Surrogate-model predictions

crystal	case	functional	remark	result
4H-carborundum	Na_C–N_Si pair	ML-estimated HSE06	-	binding energy of the complex (energy cost of separating the pair) for N_Si[+1] + Na_C[-1] ⇌ (N_Si-Na_C)[0] 3.46 eV
zircon (ZrSiO4)	Zr_i–Mn_i pair	surrogate HSE06	shallow levels aren't counted	ε(+3/+2) − Ev 3.75 eV